Estimates from a network trained on simulations for real and hypothetical materials:

ML-r2SCAN run on monoclinic Zn5Ga15Cu16Rh4 in C2/m finished: plasma frequency = 4.64 eV
ML-DD-RSH-CAM run on monoclinic CaZrTe3 in C2/m, tellurium-site vacancy (remark: further charges may be stable) finished: (+/0) charge transition level above the VBM = 0.75 eV
ML-r2SCAN run on tetragonal Hf5Pb2H4 in I4/mmm finished: room-temperature resistivity = 40.0 μΩ cm
ML-r2SCAN run on Sr2Hf7O16 in R-3 finished: optical permittivity ε_opt = 4.26
ML-r²SCAN+rVV10 with HSE06 band edges run on film of P63/mmc Ti(0001) on Pmn21 Cu2CdSiS4(110) (remark: this method failed a lab check) finished: φBn = 0.87 eV
ML-r2SCAN run on hexagonal Ca14InSb23Pt10Rh28 in P-6m2 finished: B0 = 127 GPa
ML-HSE06 run on cubic nickel germanate (Ni2GeO4) in Fd-3m finished: optical permittivity ε_opt = 4.10
ML-HSE06 run on trigonal NiAg10Pt5S18 in P31c finished: estimated energy band gap = 0.00 eV
ML-r2SCAN run on HfO2 with a RhRu overlayer (remark: a learned potential made the glass) finished: unrelaxed work of separation = 1.89 J/m2
ML-r2SCAN run on hexagonal Ca3Ta8Zn3O26 in P63 finished: ΔHf = -2.99 eV per atom
ML-r²SCAN+rVV10 run on orthorhombic SnPF in Cmc21, (010) face, from the bulk band edges finished: ionization potential (IP) = 5.91 eV
ML-r2SCAN run on Ti2AlC in P63/mmc finished: room-temperature resistivity = 11.7 μΩ cm